CsMnC2O6 (No. 2) | ML-r2SCAN+U | hole effective mass: 9.1 m_0
CaGa2O4 (calcium gallate) (No. 227) | ML-r2SCAN+rVV10 | hole effective mass: 3.6 m_0